Neural-network predictions for known or invented materials (not simulated directly)

crystal  symmetry  system  theory  γ_surf [J/m²]
KSbO2  No. 15  (11-1)-oriented surface  ML-r2SCAN+rVV10  0.39
Al4SeS5  Pmmn  (100) surface  ML-r2SCAN+rVV10  0.50